ML estimates for known or invented materials (not simulated directly)

With ML-r²SCAN, we obtain for Ag2B3V (space group C2/m) a ħω_p (intraband, unscreened) of 3.45 eV.